At the ML-r2SCAN+rVV10 level, the Al(001)/BiOCl(001) (matlockite type) interface (remark: this method failed a lab check) shows a work of separation of 0.3 J m-2. According to ML-r2SCAN+rVV10, the Au(001)/TaSi2(0001) (C40 type) interface (remark: this method failed a lab check) has a work of separation of 2.9 J m-2. According to ML-r2SCAN+rVV10, the Pb(111)/TaN-terminated TaN(0001) (ε-TaN structure) interface (remark: this method failed a lab check) has a work of separation of 1.1 J m-2. According to ML-r2SCAN+rVV10, the K(110)/Co-terminated CoSi(111) (FeSi type) interface (remark: this method failed a lab check) has a work of separation of 1.3 J m-2. According to ML-r2SCAN+rVV10, the In(101)/Si-terminated La2SiO5(010) (X1 oxyorthosilicate type) interface (remark: this method failed a lab check) has a work of separation of 0.6 J m-2. At the ML-r2SCAN+rVV10 level, Ca(111) on Si3N4(10−10) (β-silicon nitride structure) (remark: this method failed a lab check) shows a work of separation of 2.7 J m-2. At the ML-r2SCAN+rVV10 level, CuPd(110) on Al2O3(01−12) (corundum structure) (remark: this method failed a lab check) shows a work of separation of 1.4 J m-2. At the ML-r2SCAN+rVV10 level, the Cr(110)/KCl(001) (rock salt type) interface (remark: this method failed a lab check) shows a work of separation of 0.4 J m-2. At the ML-r2SCAN+rVV10 level, the CuAu(101)/Si3N4(10−10) (β-silicon nitride structure) interface (remark: this method failed a lab check) shows a work of separation of 1.7 J m-2. At the ML-r2SCAN+rVV10 level, Ca(001) on AlN(10−10) (wurtzite structure) (remark: this method failed a lab check) shows a work of separation of 1.6 J m-2. According to ML-r2SCAN+rVV10, the Ni(111)/HfN(001) (rock salt type) interface (remark: this method failed a lab check) has a work of separation of 3.7 J m-2. At the ML-r2SCAN+rVV10 level, the Au(001)/TaC(110) (rock salt type) interface (remark: this method failed a lab check) shows a work of separation of 3.0 J m-2. At the ML-r2SCAN+rVV10 level, the Ce(001)/CoSi(001) (FeSi type) interface (remark: this method failed a lab check) shows a work of separation of 3.4 J m-2. At the ML-r2SCAN+rVV10 level, the Ru(0001)/NbB(010) (CrB type) interface (remark: this method failed a lab check) shows a work of separation of 5.1 J m-2. At the ML-r2SCAN+rVV10 level, RuAl(110) on ZnO(10−10) (wurtzite structure) (remark: this method failed a lab check) shows a work of separation of 1.9 J m-2. At the ML-r2SCAN+rVV10 level, Ba(110) on SrF2(111) (fluorite structure) (remark: this method failed a lab check) shows a work of separation of 0.4 J m-2.